At the ML-GGA-PBEsol level, a (112)-oriented MgSc₈ surface (Cmcm) shows a surface energy of 1.27 J/m2. According to ML-r2SCAN+rVV10, a (001)-oriented Cu₆TiVSe₈ surface (P4̄m2) has a surface energy of 0.52 J/m2. At the ML-r²SCAN level, a (001)-oriented CaPbTe₂ surface (R3̄m) shows a surface energy of 0.34 J/m2. According to ML-r²SCAN, a (210)-oriented cubic double perovskite strontium gallium tantalate surface has a surface energy of 1.46 J/m2.